# Properties predicted by machine learning for real and hypothetical materials (not first-principles results)

We ran ML-r2SCAN+rVV10 on cubic LaSe (100) with a hexagonal Nb3Te4 (10-10) overlayer (remark: this method failed a lab check) and found that its work of separation is 1.19 J/m^2.